Throughout this document, values are a machine-learned model's estimates of what the named functional would produce, not calculations or measurements. Some random noise has been added.

The table lists the ML-estimated HSE06 pairing energy (isolated neutral defects minus neutral pair, positive if bound) for an interstitial Zn atom next to one C atom in place of a host F atom in CaF2 as 4.1 eV.
With the ML-estimated r2SCAN functional, the interfacial work of separation for the Pb(001)-on-MnP-type NiSi(011) interface carrying 4.0e14 atoms/cm² of H (remark: not checked against measurements) works out to 0.80 J/m².
Next is the Zr interstitial held at a dopant-vacancy complex of composition Sb3V in Ge (remark: all defects neutral), where ML-estimated HSE06 puts the interstitial trapping energy at about 1.8 eV.
Going by ML-estimated HSE06, the defect-pair binding energy for substitutional Ag on the Ge site immediately neighbouring the B-on-Ge substitution in SiGe, ordered as zinc blende (the real alloy is random) (remark: all defects neutral) should be about 0.1 eV.
Property: total cluster binding energy; system: the dopant-decorated vacancy C2P2V in Ge (remark: all defects neutral); ML-estimated HSE06 value: about 3.28 eV.
With ML-estimated r2SCAN, the relaxed separation work (lower of the values for leaving the impurity on the film or on the substrate) for Rh(111) on O-ended delafossite-type PdCoO2(0001) with Mg at 10.4 atoms per nm² between them (remark: not checked against measurements) is 3.1 J/m2.
What does ML-estimated r2SCAN give for the energy of segregation (dopant at the optimal interface site minus dopant in the semiconductor) of S at a site normally held by Si at the boundary between Si(111) and a film of Ru (remark: an idealized interface)? -1.91 eV.
What does ML-estimated HSE06 give for the pairwise binding energy of the nearest-neighbour pair of one Au atom in an interstitial position and one Sn atom in place of a host Ge atom in germanium (remark: all defects neutral)? 0.33 eV.
The ML-estimated HSE06 prediction for the interstitial trapping energy (energy before capture minus energy after, neutral charge states throughout) of an extra C atom between lattice sites trapped by a single Mg4V defect in Si is about 1.95 eV.
Question: For the CuZn(110)-on-Co2Si-type Ni2Si(210) interface carrying Mn at 12.1 atoms per nm² (remark: this method has passed no lab check, and failed one on pairs that react), what is the relaxed work of separation in ML-estimated r2SCAN+rVV10? Answer: 3.4 J/m².
Here the binding energy (separated minus paired, all defects neutral) for an interstitial Pt atom and a single W interstitial side by side in silicon is given by ML-estimated HSE06 as 1.3 eV.
Applied to one H atom in an interstitial position at the plane of contact between Bi and Si(001) (remark: an idealized interface), ML-estimated r2SCAN gives the dopant segregation energy as about -0.3 eV.
Going by ML-estimated HSE06, the pairwise binding energy for the Co_i defect next to the Cu interstitial in InGaAs2 (P-4m2) (remark: all defects neutral) should be 1.20 eV.
